Approximate values from a learned model for known or invented materials (not simulated directly).

ML-DFT (r2SCAN) predicts that Ba2ScTlAgIrF14 (R3) has a predicted band-gap energy of 1.0 eV. ML-r²SCAN+rVV10 with HSE06 band edges predicts that the CaS(100)/BaO2(110) heterointerface has a barrier height for holes going from the film to the substrate of 0.9 eV. ML-r²SCAN with HSE06's shift predicts that amorphous Hf54Mg46 oxide (remark: a learned potential made the glass; this method failed a lab check) has a predicted Tauc gap of 5.6 eV. ML-r²SCAN+rVV10 predicts that Al3Sc(111) on zircon-structured HfSiO4(101) (remark: this method failed a lab check) has an ideal work of separation of 1.3 J/m2. ML-r²SCAN0 predicts that Tm2ZrS5 (Cmcm) has an electronic dielectric constant of 5.3. ML-r²SCAN+rVV10 predicts that Fm-3m CaTe(100) on R3m GeTe(11-20) (remark: this method failed a lab check) has an ideal work of separation of 0.4 J/m2. ML-DFT (r2SCAN) predicts that MnPb2In4Sn2 (P2/m) has a shear modulus of 12 GPa. ML-HSE06 + SOC predicts that In0.8125Al0.1875As/Si0.71875Ge0.28125 on GaSb(110) (remark: this method failed a lab check) has a barrier height for electrons going from the first layer to the second layer of -0.2 eV. ML-G0W0 with spin-orbit coupling predicts that FeNiBRuO6 (P1) has a predicted band-gap energy of 1.3 eV. ML-DFT (r2SCAN) gives crystalline CdRh deposited on ZrO2, with 4.5 interfacial O atoms per nm² (remark: a learned potential made the glass) an unrelaxed interfacial separation energy per unit area of 2.6 J/m2. ML-r²SCAN+rVV10 gives amorphous Si66N34 oxide (remark: a learned potential made the glass) a per-atom formation energy of -2.5 eV atom⁻¹. ML-r²SCAN+rVV10 gives Nb3Si(100) deposited on BeTe(110) (remark: this method failed a lab check) an ideal work of separation of 1.8 J/m2. an ML model of a dielectric-dependent hybrid + SOC predicts that the SrZrO3–PbTiO3 heterointerface on KTaO3(001) (remark: this method failed a lab check) has a barrier height for electrons going from the first layer to the second layer of -1.9 eV. ML-r²SCAN with HSE06 band edges gives a LaSn3 contact on Ga2AsSb(110) (remark: this method failed a lab check) a Schottky barrier height for electrons of 0.1 eV. ML-hybrid DFT (HSE06) gives Ga3P3Au2Se2O8 (P-1) an electronic dielectric constant of 4.0. ML-r²SCAN+rVV10 with HSE06 band edges gives the SrHBr(001)/NaO(10-10) heterointerface a barrier height for holes going from the film to the substrate of -0.9 eV. an ML model of the study of adsorption in HSE06 (starting from r²SCAN's structures) predicts that the Ti4N5 (001) surface (C2/m) has a ΔE_ads(CO) at the HSE06 level of -0.8 eV. ML-BEEF-vdW, on RPBE's structures gives the BiNi7O12 (100) surface (C2/m) a BEEF-vdW oxygen adsorption energy E_ads of 2.6 eV. ML-DFT (r2SCAN) gives Mg2Ni3Sn2 (P-4m2) a ħω_p of 5.3 eV. ML-r²SCAN+rVV10 predicts that amorphous Nb0.2Te0.22Se0.58 (remark: a learned potential made the glass) has a dens. of 4.9 g cm⁻³. ML-DFT (r2SCAN) gives Hf in dilute solid solution in aluminum a solution energy relative to the elemental solute of -1.1 eV. ML-r²SCAN+rVV10 gives Na2B14P2O4N15H3 (P-1) a formation energy per atom of -1.5 eV atom⁻¹. ML-hybrid DFT (HSE06) predicts that Ba4TeRb3 (Cmmm) has a predicted band-gap energy of 0.0 eV. ML-r²SCAN+rVV10 gives Cs2K2Sr11ZnInSb11 (P-42m) a shear modulus of 15 GPa. an ML model of a learned potential gives amorphous Ga0.21As0.45Se0.34 a dens. of 4.6 g cm⁻³. ML-r²SCAN+rVV10 predicts that amorphous Ti50Hf29Y21 oxide (remark: a learned potential made the glass) has a per-atom formation energy of -3.6 eV atom⁻¹. ML-r²SCAN+U predicts that SrAlV2Fe2Cu2O11 (R3m) (remark: without LO-TO splitting) has a highest optical phonon frequency at Γ of 813 cm^-1. ML-rev-vdW-DF2 gives Ba4Sr8Cd14Pt7 (Cm) a predicted band-gap energy of 0.0 eV. ML-HSE06+D3 gives RbNaLiCuCo2 (P-4m2) a predicted band-gap energy of 0.1 eV. ML-hybrid DFT (HSE06) predicts that Sr8Ti7SnO24 (Pm-3m) has a predicted band-gap energy of 3.6 eV. ML-DFT (r2SCAN) gives Li2BiInS4 (P2/c) a shear modulus of 31 GPa. ML-DFT (r2SCAN) gives the Se–Mg antisite pair in magnesium selenide (R3m) (charge: 0) an antisite pair formation energy (nearby sites) of 6.3 eV.